Compound & Functional & Remark & Formation energy [eV/atom] \\
\hline
a-La0.39C0.06N0.55 (mass density 2.691 g cm⁻³) & ML-r2SCAN+rVV10 & a learned potential made the glass & -1.39 \\
W0.74Zr0.26 metallic glass & ML-r²SCAN & a learned potential made the glass & 0.35 \\
a-Ge0.2Te0.14Se0.66 & ML-r2SCAN+rVV10 & a learned potential made the glass & -0.09 \\
a-Sn0.51Ga0.26Zn0.14Si0.09O1.73 & ML-r2SCAN+rVV10 & a learned potential made the glass & -1.90 \\
a-HfTaSiWOxNy (Hf:Ta:Si:W = 38:28:19:15, O:N = 60:40) & ML-r2SCAN+rVV10 & a learned potential made the glass & -2.37 \\
a-Mn0.36Hf0.23B0.41 & ML-r²SCAN & a learned potential made the glass & -0.23 \\
a-Al0.43Zn0.37Sn0.2O1.415 & ML-r2SCAN+rVV10 & a learned potential made the glass & -2.34 \\
amorphous Ta76Hf16Sr8 oxynitride with 16% N & ML-r2SCAN+rVV10 & a learned potential made the glass & -2.89 \\